Crystal, Space group, System, Method, Result
Pt7Sc2Sn, I4/mmm, -, ML-r²SCAN, Im ε_inter at ħω = 5 eV 9.0
Pu6InS12, R-3, -, ML-r2SCAN+rVV10, volume per atom 24.0 A^3/atom
Hf4Sc3TiGePt3, C2/m, -, ML-r²SCAN, percentage of solar radiation absorbed by an opaque slab 43.8 %
MnMgO3, P63cm, at 300 K, ML-r2SCAN+U, median free path of the heat carriers 75 nm